Task: estimate the ML-r2SCAN result for the (001) surface plane of Pr3Nb3N8 (praseodymium niobium nitride) [P2_1/c, no. 14] (remark: 4f levels left out).
Answer: ionization energy 5.16 eV